Estimates, from a fitted model

Columns: ML-estimated fundamental band gap [eV]; ML-estimated formation enthalpy [eV/atom]
Cd0.2Ga0.8As0.8Te0.2 | 1.1, -0.40
SiGe2S4 | 2.5, -0.51
Mg0.18Fe0.82O (magnesium iron oxide) | 1.8, -1.8
Cs2RbCoF6 (cesium rubidium cobalt fluoride) | 3.5, -2.8
Ni3As0.88Bi0.12Se4 | 0.68, -0.36
SrNa2Te4Sn | 1.3, -1.0
K1.8Li0.2BaCr2O8 | 2.6, -2.3
Al4Cu2Te7 (aluminum copper telluride) | 2.1, -0.52
CuBiP2S6 | 1.5, -0.33
Ca2ZnTeO6 | 4.3, -2.4
Zn0.96Cd0.04Al2Se4 (zinc cadmium aluminum selenide) | 3.4, -1.0
Cs0.41K0.59EuPSe4 | 1.9, -1.2
SrScAgSe3 (strontium scandium silver selenide) | 1.8, -1.6
RbBeSb (rubidium beryllium antimonide) | 1.4, -0.31
Ba3Sm2(PSe4)4 | 2.2, -1.2
TeSeO [P4/nmm] | 1.9, -0.51
LiAlSiSe4 | 3.4, -1.0
Cs3Sb0.31Bi1.69Cl9 | 3.0, -1.6
Rb1.94Cs0.06Pt3S4 (rubidium cesium platinum sulfide) | 1.9, -0.78
Bi1.99Cu0.42S3Y0.01 | 0.72, -0.35
Ba3Se0.9S0.1Te2 | 3.0, -2.1
Tl3Ga3Ge7S20 | 2.7, -0.58
Tl2GaFeAg2Se5 | 1.1, -0.41
Rb2SrTa2S11 (rubidium strontium tantalum sulfide) | 2.1, -1.1